Crystal	Symmetry	Method	Effective mass of a hole (m*_h) [mₑ]
KCuS2	P4/mbm	ML-DFT-r2SCAN	1.75